All values below are estimates from a machine-learned model of what the named method would give, not calculations or measurements. Some random noise has been added.

Modelling an overlayer of titanium nitride (001) on pentamolybdenum trisilicide (101) with sulfur at 6.7 atoms per nm² at the buried interface (remark: this method has passed no lab check, and failed one on pairs that react) with ML-r2SCAN+rVV10, one finds that the separation energy per unit area (after relaxation, impurity kept on the side that minimizes the energy) is about 1.2 J/m^2.
For an overlayer of tin(100) on tetragonal zirconia-type zirconia(001) with 8.4 hydrogen atoms per square nanometre at the buried interface (remark: this method failed a lab check: a work of adhesion's change between two substrates), we find the ML-r2SCAN+rVV10 separation energy per unit area (after relaxation, impurity kept on the side that minimizes the energy) to be 0.2 J/m^2.
According to ML-r2SCAN, the work of adhesion (energy per area to part the interface into relaxed surfaces, leaving the impurity where the energy is lower) for the strontium(111)/TaN-ended ditantalum nitride (-12-11) interface after the addition of boron at 0.71 monolayer coverage (remark: not checked against measurements) equals 2.4 J/m^2.
With exchange and correlation described by ML-r2SCAN+rVV10, the relaxed separation work for platinum(111) in contact with corundum-type alumina(11-20) across an interface containing fluorine at a dose of 2.8e14 cm^-2 (remark: this method failed a lab check: a work of adhesion's change between two substrates) is 1.5 J/m^2.
For silver(001) in contact with Ru-ended ruthenium monosilicide (111) across an interface containing an amount of chlorine equivalent to 1 ML (remark: this method has passed no lab check, and failed one on pairs that react), the film-substrate work of separation (including relaxation, with the impurity remaining on the surface where it is more stable) at the ML-r2SCAN+rVV10 level of theory is 1.9 J/m^2.
Modelling titanium nitride (110) covered first with nitrogen at an areal density of 3.2 nm^-2 and then with copper(111) (remark: not checked against measurements) with ML-r2SCAN, one finds that the work of adhesion (energy per area to part the interface into relaxed surfaces, leaving the impurity where the energy is lower) is 2.2 J/m^2.
ML-r2SCAN puts the work of separation after relaxation for nickel monosilicide (011) covered first with 9.8 atoms of titanium per square nanometre and then with bismuth(0001) (remark: not checked against measurements) at about 1.9 J/m^2.
This section concerns ruthenium(0001) deposited over manganese at 12.7 atoms per nm² on corundum-type indium oxide (0001) (remark: this method failed a lab check: a work of adhesion's change between two substrates), whose interfacial work of separation (both surfaces relaxed, impurity retained by the one that binds it more strongly) in ML-r2SCAN+rVV10 is about 4.1 J/m^2.
The ML-r2SCAN+rVV10 prediction for the relaxed interfacial work of separation of iridium oxide (100) covered first with silicon at an areal density of 8.3 nm^-2 and then with AgMg(110) (remark: this method has passed no lab check, and failed one on pairs that react) is 2.26 J/m^2.
The relaxed work of adhesion obtained with ML-r2SCAN for the antimony(0001)/Si-ended pentatungsten trisilicide (110) stack with boron at 11.2 atoms per nm² between the layers (remark: not checked against measurements) is about 0.2 J/m^2.
If you need the relaxed work of separation for the interface between aluminum(001) and tantalum disilicide (11-21) containing boron at an areal density of 4.3 nm^-2 (remark: not checked against measurements), ML-r2SCAN gives 2.24 J/m^2.
The ML-r2SCAN+rVV10 number for the interfacial work of separation (both surfaces relaxed, impurity retained by the one that binds it more strongly) of the tungsten(110)/zirconium carbide (110) interface with 1/3 ML of fluorine (remark: this method has passed no lab check, and failed one on pairs that react) is about 3.57 J/m^2.
For ε-TaN-type tantalum nitride (10-11) covered first with 7.2e14 atoms/cm² of titanium and then with tin(100) (remark: not checked against measurements), ML-r2SCAN gives the work of separation (relaxed separated slabs minus the joined interface, per unit area, with the impurity on its preferred side) as 2.58 J/m^2.
When the gallium(010)/magnesium fluoride (100) interface after the addition of 1.3e15 atoms/cm² of hydrogen (remark: this method failed a lab check: a work of adhesion's change between two substrates) is treated with ML-r2SCAN+rVV10, the work of adhesion (energy per area to part the interface into relaxed surfaces, leaving the impurity where the energy is lower) is 0.3 J/m^2.
The ML-r2SCAN+rVV10 functional places the work of separation (relaxed separated slabs minus the joined interface, per unit area, with the impurity on its preferred side) for ruthenium(0001) in contact with B-ended hafnium diboride (0001) across an interface containing 6.7 boron atoms per square nanometre (remark: this method has passed no lab check, and failed one on pairs that react) at 4.2 J/m^2.
